Machine-learning estimates, not calculations

zinc-blende GaAs, Na_Ga-V_Ga pair by surrogate HSE06 (remark: shallow levels aren't counted) → -1/-2 level relative to the VBM 0.61 eV
wurtzite GaN, single F interstitial in the first coordination shell of a single Ga interstitial by surrogate HSE06 (remark: shallow levels aren't counted) → transition level for +2/0 relative to the VBM 2.57 eV
alpha-quartz GeO2 in P3121, N occupying one O site paired with the Cl-on-O substitution at nearest-neighbour distance by ML-predicted HSE06 (remark: shallow levels aren't counted) → E(+3/+2) − E_VBM 0.42 eV
tetragonal SrTiO3, Zn on Sr's site next to a vacancy of O by surrogate HSE06 (remark: shallow levels aren't counted) → transition level above valence band (+2/0) 3.25 eV
bixbyite In2O3, F substituting for O adjacent to Te at a site normally held by O by ML-estimated HSE06 (remark: shallow levels aren't counted) → +5/+3 level, VBM-referenced 0.49 eV
cubic CaF2, Cu_i interstitial paired with interstitial F by ML-predicted HSE06 (remark: shallow levels aren't counted) → location of ε(+2/+1) above the valence band edge 1.5 eV
wurtzite AlN in P63mc, vacancy of N next to interstitial vanadium (V, which isn't a vacancy) by surrogate HSE (remark: shallow levels aren't counted) → (0/+) donor level above the valence band 3.77 eV
rhombohedral LaAlO3, Cl-on-O substitution with P occupying one Al site as its nearest neighbour by ML-estimated HSE06 (remark: shallow levels aren't counted) → +1/0 ionization level above the VBM 5.1 eV